KSn2O(AgO4) (I4/mcm), (100) surface by ML-r²SCAN → surface energy 0.81 J/m²
Ra2P2S6 (P-1), (101) surface by ML-r2SCAN+rVV10 → surface energy 0.33 J/m²